Machine-learning estimates, not calculations

compound; space group; system; method; remark; result
SiO₂; P3₂21; migration of the vanadium interstitial, α-quartz, +1 charge state; estimated DFT-r2SCAN; -; migration barrier 0.72 eV
monoclinic HfO2; P21/c; Ta on Hf's site next to Ti on Hf's site; ML-predicted HSE06; -; fixed-charge binding energy (q = -1) 0.12 eV
InGaZnO4; P2/m; complex of Hf in place of one In atom and interstitial Cr, an ordered alloy; ML-HSE06; -; charge-conserving binding energy for Hf_In(+1) + Cr_i(+4) → Hf_In–Cr_i(+5) -1.09 eV
cubic diamond (C); -; Sn atom occupying a C site paired with a Fe interstitial; estimated HSE06; -; charge-conserving binding energy for Sn_C(0) + Fe_i(+1) → Sn_C–Fe_i(+1) 0.28 eV
zinc-blende ZnTe; -; single Te vacancy next to an extra Li atom between lattice sites; ML-HSE06; -; complex binding energy, v_Te(+2) + Li_i(+1) → v_Te–Li_i(+3) -0.56 eV
4H-SiC; -; interstitial Cr and an interstitial F atom on neighbouring sites; ML-predicted HSE06; shallow levels aren't counted; E(+3/+1) − E_VBM 0.17 eV
zinc-blende GaP; F-43m; substitutional Hf on the Ga sublattice paired with La in place of one Ga atom; ML-HSE06; -; neutral binding energy 0.06 eV
cuprite Cu2O; -; single F atom replacing O and a single I atom replacing O side by side; ML-predicted HSE06; -; fixed-charge binding energy for F_O(-1) + I_O(+1) → F_O–I_O(0) 0.84 eV
rutile SnO2; -; N replacing an O atom beside substitutional C on the O sublattice; ML-estimated HSE06; shallow levels aren't counted; +5/+3 level relative to the VBM 1.2 eV
zinc-blende InP; -; Be on In's site next to F on P's site; ML-HSE06; -; binding energy with pair and constituents neutral 1.8 eV
diamond cubic Si; Fd-3m; complex of Au in place of one Si atom and a N atom at an interstitial site; surrogate HSE06; shallow levels aren't counted; location of ε(0/-1) above the valence band edge 0.73 eV
Al2O3; C2/m; cadmium hopping via vacancies, θ-phase, on Al's site, paired with a vacancy of Al, charge -4; ML-predicted r2SCAN; -; kinetic barrier to long-range diffusion 2.39 eV
monoclinic ZrO2; -; Lu_Zr-O_i complex; estimated HSE06; -; binding energy (positive if they attract) (between neutral defects) 0.97 eV